Machine-learning estimates, not calculations

{"formula": "TmOI(001) grown on CaZn2P2(10-11)", "xc": "ML-estimated r2SCAN+rVV10", "W_sep [J m-2]": 0.4}
{"formula": "P63/mmc Sr(10-11) on P63/mmc La(0001)", "xc": "ML-estimated r2SCAN+rVV10", "W_sep [J m-2]": 1.1}
{"formula": "ZrTe2(0001) grown on TaAs2(10-1)", "xc": "ML-estimated r2SCAN+rVV10", "W_sep [J m-2]": 0.3}
{"formula": "C2/c Nb2O5(100) on Ima2 Ca2Ga2O5(010)", "xc": "ML-estimated r2SCAN+rVV10", "W_sep [J m-2]": 1.3}
{"formula": "Cu6Sn5(110) grown on CuInS2(110)", "xc": "ML-estimated r2SCAN+rVV10", "remark": "this method failed a lab check: work of separation", "W_sep [J m-2]": 1}
{"formula": "Lu(10-10) grown on CrB4(100)", "xc": "ML-estimated r2SCAN+rVV10", "W_sep [J m-2]": 5.2}
{"formula": "P-6m2 WC(10-11) on P-6m2 MoC(11-20)", "xc": "ML-estimated r2SCAN+rVV10", "W_sep [J m-2]": 5.1}
{"formula": "Ag(001) on MgWO4(−111) (wolframite structure)", "xc": "ML-estimated r2SCAN+rVV10", "remark": "this method failed a lab check: a work of adhesion's change between two substrates", "W_sep [J m-2]": 0.6}
{"formula": "Nb2GaC(0001) grown on TiW(100) [bcc (100)]", "xc": "ML-estimated r2SCAN+rVV10", "W_sep [J m-2]": 4.2}
{"formula": "TaAs2(10-1) grown on PdSi(101)", "xc": "ML-estimated r2SCAN+rVV10", "W_sep [J m-2]": 1.6}
{"formula": "Rb2O(111) grown on LaCuOSe(101)", "xc": "ML-estimated r2SCAN+rVV10", "W_sep [J m-2]": 1.1}
{"formula": "V2AlC(0001) grown on GaAsO4(0001)", "xc": "ML-estimated r2SCAN+rVV10", "remark": "this method failed a lab check: work of separation", "W_sep [J m-2]": 3.5}